Approximate values from a learned model for materials that may not exist:

CaY4AuGaBi in #69, neutral Ca monovacancy (V_Ca), calcium-rich environment
functional: ML-r²SCAN
formation enthalpy: 1.5 eV

MgMnAlO4 in #74, neutral O monovacancy (V_O), oxygen-rich environment
functional: ML-r²SCAN
formation enthalpy: 4.7 eV

CsMgBiS3 in #1, neutral Cs monovacancy (V_Cs), cesium-rich environment
functional: ML-r2SCAN+rVV10
formation enthalpy: 4.2 eV

manganese thiochromite in #227, neutral Cr monovacancy (V_Cr), chromium-rich environment
functional: ML-r2SCAN+rVV10
formation enthalpy: 5.3 eV

Sc3MgO in #221, neutral O monovacancy (V_O), oxygen-rich environment
functional: ML-r²SCAN
formation enthalpy: 7.1 eV

Zn2TiTe3 in #9, neutral Zn monovacancy (V_Zn), zinc-rich environment
functional: ML-r2SCAN+rVV10
formation enthalpy: 0.8 eV

Na2LaAlS4 in #121, neutral S monovacancy (V_S), sulfur-rich environment
functional: ML-r²SCAN
formation enthalpy: 4.1 eV

SrTiRh in #129, neutral Rh monovacancy (V_Rh), rhodium-rich environment
functional: ML-r²SCAN
formation enthalpy: 2.6 eV